We used a machine-learned model to estimate what the named method would give for every value below; these are not calculations or measurements. Some random noise has been added.

With surrogate HSE06, the pair binding energy (positive means attraction) for neutral pair from neutral constituents for a defect pair of fluorine on a lattice site and chlorine on a lattice site in germanium is 1.79 eV.
If you need the binding energy (energy released on pairing) for neutral pair from neutral constituents for a vacancy of Al next to Cr on Al's site in theta-Al2O3 (C2/m), surrogate HSE06 gives 3.18 eV.
The binding energy (positive if they attract) (between neutral defects) that surrogate HSE06 assigns to the lithium-nitrogen pair (LiAl–NO) in rhombohedral lanthanum aluminate is about -0.2 eV.
For ZrGe on Si(111) with the Sb-on-Si substitution at the interface (remark: an idealized interface), the dopant segregation energy (positive if the dopant prefers the semiconductor interior to every interface site) expected from surrogate r2SCAN is about -0.75 eV.
Within the surrogate HSE06 approximation, the binding energy of the complex for neutral defects (positive means attraction) for In on Ge's site next to Mg on Si's site in zinc-blende SiGe (F-43m, an ordered alloy) takes the value 0.4 eV.
The value we adopt for the surrogate HSE06 binding energy (positive if they attract) (between neutral defects) of Ge incorporated on the Ti sublattice complexed with As incorporated on the O sublattice in rutile titania is 0.0 eV.
Surrogate HSE06 | the complex formed by a substitutional Au impurity and interstitial Na in diamond-cubic germanium (No. 227) | binding energy (positive if they attract) (between neutral defects) | about 1.0 eV
Method: surrogate r2SCAN; property: segregation energy (energy change on moving the dopant from inside the semiconductor to its most stable interface site); structure: Bi occupying one Si site at the interface between Ni3Sb (relaxed from COD 1537947) and Si(001) (remark: an idealized interface); value: about -0.9 eV.
The value we adopt for the surrogate r2SCAN minimum segregation energy (interface minus semiconductor interior, at the most favourable site) of Sb on a host lattice site where Ti2In5 meets Si(001) (remark: an idealized interface) is -0.4 eV.
For substitutional Si on the Ge site at the interface of Ge(111) with an overlayer of Pd2Si (remark: an idealized interface), the interfacial dopant segregation energy at the surrogate r2SCAN level of theory is -0.32 eV.
